Estimates, from a fitted model

Columns: ML-estimated lattice constant a [Angstrom]; ML-estimated formation enthalpy [eV/atom]
KYbO₂ [#166]: 3.490 -3.01
PtAl5 [I4/mcm]: 7.52 -0.48
Gd₀.₄Rh₀.₆PtSn [#189]: 6.59 -0.81
Na₈PtO₆ [#148]: 7.94 -1.48
TbCr₀.₁Ni₁.₉P₂ [#139]: 3.895 -1.02
La₂Ti₂S₂O₅ [#139]: 3.864 -3.22
Sr4Cs3C3O9F5 [P63mc]: 6.50 -2.82
Co₅.₆₅Ni₃.₃₅S₈ [#225]: 6.92 -0.51
DyTeBrO3 [P4/nmm]: 5.430 -2.29
In₅Te₃ [#87]: 8.45 -0.27
LaNi₃S₄ [#223]: 6.65 -1.04
Pd₀.₄₄Ir₀.₅₆ [#225]: 4.900 0.04
TbAl₂Zn₂ [#129]: 4.087 -0.47
LiCaTl [#216]: 6.44 -0.37
Sm₃CuInS₇ [#173]: 9.83 -1.72
Ni₂Mo₃C₀.₇₉N₀.₂₁ [#213]: 7.74 -0.14